Rough figures, taken from calculations and perturbed at random

Within approximate hybrid DFT (HSE06), a Cd–Ge defect pair (CdGa–GeGa) in wurtzite gallium nitride is found to have a binding energy for neutral defects (isolated defects minus complex) of 2.98 eV.

Within approximate hybrid DFT (HSE06), a Be–S defect pair (BeSi–SC) in 4H-silicon carbide (P6_3mc, No. 186) is found to have a binding energy for Be_Si^-2 + S_C^+2 → (Be_Si-S_C)^0 (isolated defects minus complex) of 3.46 eV.